Surrogate-model predictions

[surrogate HSE] α-Al2O3 [R-3c], (Sn(Al)–C(O)) defect complex (remark: shallow levels aren't counted): transition level above valence band (+4/+3) = 1.33 eV